These calculated values have been blurred a little, so none is exact

α-Al2O3, substitutional C on the O site in the first coordination shell of the Zn-on-Al substitution by approximate HSE06 => E_B (neutral) 2.49 eV
bixbyite In2O3, Mg_In-Mo_In pair by approximate HSE06 => pair binding energy (Mg_In(-1) + Mo_In(+3) → Mg_In–Mo_In(+2)) 0.88 eV
β-Si3N4, substitutional Ti on the Si sublattice beside a Mg_Si substitution by approximate HSE06 => stabilization energy of the pair in Mg_Si(-1) + Ti_Si(0) → Mg_Si–Ti_Si(-1) -0.21 eV
zinc-blende GaAs (space group F-43m), empty As lattice site as a nearest neighbour of the C_As substitutional defect by approximate HSE06 (remark: v_As can rearrange into a lower defect) => binding energy associated with C_As(-1) + v_As(+1) → C_As–v_As(0) 0.6 eV
wurtzite GaN (space group P63mc), S_N-V_Ga complex by approximate HSE06 (remark: S_N–v_Ga can rearrange into a lower defect) => binding energy (attraction positive) for S_N(+1) + v_Ga(-2) → S_N–v_Ga(-1) 2.39 eV
cubic Y2O3, nearest-neighbor pair of a H_i interstitial and silicon on the yttrium site by approximate HSE06 => fixed-charge binding energy (q = 0) 0.33 eV
w-AlN, Ge_Al-S_N pair by approximate HSE06 => neutral-state association energy 1.9 eV
MgO (space group Fm-3m), Ga on the Mg sublattice and an interstitial H atom side by side by approximate HSE06 => complex binding energy for total charge +2 -0.25 eV
fluorite CaF2, La_Ca-La_Ca pair by approximate HSE06 => binding energy of the 0 complex 1.24 eV
bixbyite Sc2O3, nearest-neighbour pair of the V_O defect and the O vacancy by approximate HSE06 => equilibrium binding energy at the conduction band's bottom 0.51 eV
bulk 2H-WSe2, 1NN complex of N occupying one Se site with a single P atom replacing Se by approximate HSE06 (remark: N_Se–P_Se(-2) has its parts in two layers) => complex binding energy for total charge -2 0.05 eV
molybdenite (MoS2) (space group P63/mmc), Cl on S's site next to N on S's site by approximate HSE06 => binding energy associated with Cl_S(+1) + N_S(-1) → Cl_S–N_S(0) 0.43 eV
zinc-blende CdTe, I on the Te sublattice next to an empty Cd lattice site by approximate HSE06 => binding energy (positive if they attract) (I_Te(+1) + v_Cd(-2) → I_Te–v_Cd(-1)) 0.97 eV
monoclinic ZrO2, complex of C at a site normally held by O and interstitial H at nearest-neighbour separation by approximate HSE06 => binding energy for all-neutral constituents 2.8 eV
α-quartz SiO2 (space group P3221), S substituting for O with interstitial O as its nearest neighbour by approximate HSE06 => reaction energy gain for S_O(+1) + O_i(0) → S_O–O_i(+1) 3.26 eV
m-HfO2, complex of C occupying one O site and one Ba atom in place of a host Hf atom at nearest-neighbour separation by approximate HSE06 (remark: the host may rearrange around Ba_Hf–C_O(+6); Ba_Hf–C_O(+6) may not be converged; the host may rearrange around Ba_Hf(0); the host may rearrange around C_O(+6); C_O(+6) may not be converged) => fixed-charge binding energy (q = +6) 1.88 eV
litharge-type SnO, Ga-on-Sn substitution paired with one Ga atom in place of a host Sn atom at nearest-neighbour distance by approximate HSE06 => binding energy when E_F lies at mid-gap 0.45 eV
β-Ga2O3, Al on Ga's site next to N on O's site by approximate HSE06 (remark: Al_Ga–N_O(+3) has rearranged away from the named sites) => binding energy (positive if they attract) (Al_Ga(0) + N_O(+3) → Al_Ga–N_O(+3)) -0.25 eV
silicon, Zn on Si's site next to a vacancy of Si by approximate HSE06 => pair binding energy (Zn_Si(-1) + v_Si(0) → Zn_Si–v_Si(-1)) 1.78 eV
hexagonal La2O3, Hf-on-La substitution directly beside F on the O sublattice by approximate HSE06 (remark: a level of F_O(0) may be missing) => binding energy of the complex formed via F_O(0) + Hf_La(-1) → F_O–Hf_La(-1) 0.23 eV
Hf0.5Zr0.5O2 in hafnia's polar orthorhombic form, with Hf and Zr in alternate (001) planes, V_Hf defect with F substituting for O as its nearest neighbour by approximate HSE06 (remark: the host may rearrange around F_O–v_Hf(0); F_O–v_Hf can rearrange into a lower defect; the host may rearrange around v_Hf(-1); v_Hf can rearrange into a lower defect) => binding energy (attraction positive) for F_O(+1) + v_Hf(-1) → F_O–v_Hf(0) 0.47 eV
hafnon, HfSiO4, N on the O sublattice as a nearest neighbour of the Si_Hf substitutional defect by approximate HSE06 => binding energy (attraction positive) for N_O(-1) + Si_Hf(0) → N_O–Si_Hf(-1) 0.75 eV
crystalline InGaZnO4, with Ga and Zn ordered in rows, Hf_In-Li_Zn complex by approximate HSE06 => complex binding energy, Hf_In(+1) + Li_Zn(-1) → Hf_In–Li_Zn(0) 0.38 eV
diamond-cubic Ge, one P atom in place of a host Ge atom directly beside the In_Ge substitutional defect by approximate HSE06 => stabilization energy of the pair in In_Ge(-1) + P_Ge(+1) → In_Ge–P_Ge(0) 0.69 eV
3C-SiC, H interstitial and substitutional B on the Si site side by side by approximate HSE06 => neutral complex dissociation energy 3.7 eV
zinc-blende AlAs, O atom occupying an As site paired with Si replacing an Al atom by approximate HSE06 => binding energy of the complex formed via O_As(0) + Si_Al(+1) → O_As–Si_Al(+1) 0.29 eV
zinc-blende GaP, nearest-neighbour pair of the S_P substitutional defect and the Zn_Ga substitutional defect by approximate HSE06 => binding energy when E_F lies at mid-gap 0.58 eV
zinc-blende SiGe, nearest-neighbor pair of a F_i interstitial and a missing Ge atom, an ordered alloy by approximate HSE06 (remark: v_Ge–F_i(+1) can rearrange into a lower defect; v_Ge–F_i can rearrange into a lower defect; v_Ge(0) can rearrange into a lower defect; F_i(+1) can rearrange into a lower defect; F_i can rearrange into a lower defect) => binding energy (positive if they attract) (v_Ge(0) + F_i(+1) → v_Ge–F_i(+1)) 2.14 eV
c-BN, S_N-V_B pair by approximate HSE06 => binding energy (positive if they attract) (S_N(+1) + v_B(0) → S_N–v_B(+1)) 2.33 eV
diamond (C), Ge_C substitution beside Ge on the C site by approximate HSE06 => Fermi-level-dependent binding energy at the valence band's top -2.62 eV
2H-WS2 (space group P63/mmc), Cl on S's site next to O on S's site by approximate HSE06 => complex binding energy for total charge 0 0.42 eV
zinc-blende InP (space group F-43m), Sn at a site normally held by In next to Zn substituting for In by approximate HSE06 => pair binding energy at total charge 0 0.85 eV